* tetragonal CaCdSi$_{4}$Pb$_{4}$O$_{14}$ in P4$_{2}$/mnm: ML-r2SCAN meta-GGA r2SCAN electronic dielectric constant 3.83
* tetragonal NiAgZn$_{2}$ in P4/mmm: ML-r2SCAN meta-GGA predicted band gap 0.00 eV
* NaMgAlSi3As4N2 in P-1: ML-r2SCAN meta-GGA formation enthalpy -0.64 eV per atom
* orthorhombic HfSnO$_{4}$ in Cmmm, aluminum dopant on a hafnium site: ML-DD-RSH-CAM (remark: further charges may be stable) charge-state transition level (0/−) referenced to the VBM 1.89 eV